Machine-learned estimates follow: all values approximate what the named method would give, and none is a calculation or measurement. Some random noise has been added.

Q: What is the surrogate DFT (r2SCAN) segregation energy for the fluorine interstitial placed at the HfN (rock salt)-on-Si (111) interface (remark: an idealized interface)? A: about -2.65 eV.
Surrogate DFT (r2SCAN) predicts the best-site segregation energy for vanadium at an interstitial site located at the Si (110)/PtAl2 boundary (remark: an idealized interface) to be -2.7 eV.
System: a single gold interstitial at the Ge (111) face beneath a layer of BaSi (remark: an idealized interface); functional: surrogate DFT (r2SCAN); dopant segregation energy (best interface site relative to the semiconductor interior, negative if the interface is preferred): -2.9 eV.
The surrogate DFT (r2SCAN) number for the interfacial segregation energy (energy at the preferred interface site, taking the semiconductor interior as zero) of interstitial carbon located at the Si3Ge (001)/amorphous Al2O3 boundary (remark: an idealized interface; a learned potential made the glass) is -4.0 eV.
Density functional theory with surrogate DFT (r2SCAN) puts the segregation energy (final minus initial energy as the dopant leaves the semiconductor interior for the best interface site) for an extra gold atom between lattice sites at the V3Ge (relaxed from COD 1538974)/Si (111) interface (remark: an idealized interface) at about -2.0 eV.
Evaluating the best-site segregation energy for the silicon-on-Ge substitution at the buried interface of ZrGe2-covered Ge (111) (remark: an idealized interface) with surrogate DFT (r2SCAN) gives -0.2 eV.
For one manganese atom in an interstitial position at the plane of contact between Gd (hcp) and SiGe (100) (remark: an idealized interface), surrogate DFT (r2SCAN) gives the segregation energy per dopant atom as -3.67 eV.
For the bulk-to-interface transfer energy (dopant energy at the best interface site minus that in the semiconductor) of interstitial copper located at the Si (111)/Ir2Si boundary (remark: an idealized interface), surrogate DFT (r2SCAN) yields -1.18 eV.
Surrogate DFT (r2SCAN) segregation energy (minimum dopant energy over interface sites minus its energy within the semiconductor) for phosphorus on a host lattice site at the interface of Si (100) with an overlayer of amorphous CaO (remark: an idealized interface; a learned potential made the glass): -0.65 eV.
In this work, the dopant segregation energy for interstitial lithium at the interface of Si (100) with an overlayer of Tl (hcp) (remark: an idealized interface) at the surrogate DFT (r2SCAN) level is about -0.8 eV.
This section concerns interstitial titanium at the interface that Ge (100) forms with Sc (remark: an idealized interface), whose energy of segregation (dopant at the optimal interface site minus dopant in the semiconductor) in surrogate DFT (r2SCAN) is about -1.64 eV.
In the case of a single bismuth atom replacing Si placed at the ZrGe2-on-SiGe (110) interface (remark: an idealized interface), the energy of segregation (dopant at the optimal interface site minus dopant in the semiconductor) from surrogate DFT (r2SCAN) is -1.5 eV.
In this work, the interfacial dopant segregation energy for a single selenium atom replacing Si at an interface site in the Ta2B/Si (100) stack (remark: an idealized interface) at the surrogate DFT (r2SCAN) level is -1.5 eV.
Applied to the Y2Au/SiGe (110) interface with nitrogen on the Si sublattice (remark: an idealized interface), surrogate DFT (r2SCAN) gives the interface segregation energy (referenced to the dopant inside the semiconductor, negative if the best interface site attracts it) as -4.8 eV.
For a single ruthenium interstitial at the boundary between Si (111) and a film of LaRh3 (remark: an idealized interface), we find the surrogate DFT (r2SCAN) segregation energy (energy change on moving the dopant from inside the semiconductor to its most stable interface site) to be -2.74 eV.
